Machine-learning estimates for real and hypothetical materials (not first-principles results).

[ML-r2SCAN+rVV10] Rb6LiCaScBr12 (R3): electron effective mass m* = 22.6 m_0
[ML-r2SCAN+rVV10] KInAl2Cl8 (potassium indium aluminum chloride) (R-3): effective mass of holes = 6.4 m_0
[ML-r2SCAN+U and HSE06] LiVSi2O6 (C2/c): static dielectric constant κ = 8.4
[ML-r2SCAN+rVV10] SrCaO2(TeO3)2 (C2/m): electron effective mass m* = 0.60 m_0
[ML-r²SCAN] CuC6O4N8H4 (P-1): orientation-averaged linear expansion coefficient α(300 K) = 19.0 ppm/K
[an ML model of the study of a defect (r2SCAN, against HSE06's band edges)] Ca3WO6 (R-3), interstitial Ni (remark: further charges may be stable): formation energy of the defect with the Fermi level at mid-gap, under growth conditions that favour it = 0.91 eV
[ML-r2SCAN+rVV10 with HSE06 band edges] orthorhombic bismuth niobate (010) with a rhombohedral antimony telluride (0001) overlayer: VBM of Sb2Te3 relative to BiNbO4 = 1.27 eV
[ML-r2SCAN+U] LaCoO3 (Pnma), (001) surface: surface energy γ = 1.49 J m-2
[ML-r2SCAN+rVV10] cubic YPd3 (100)/orthorhombic barium titanate (100) (remark: this method failed a lab check): interfacial work of separation = 2.43 J m-2
[ML-r2SCAN+U] LiCuO2 (lithium copper oxide) (I4/m): predicted Eg = 1.13 eV
[ML-r2SCAN on a learned potential's paths] Ta4Fe2O (tantalum iron oxide) (Fd-3m), O vacancy diffusion, path: the easiest: migration barrier = 3.10 eV
[ML-r2SCAN with HSE06 band edges] Zr3In deposited on aluminum antimonide (001) (remark: this method failed a lab check): n-type Schottky barrier height = 0.87 eV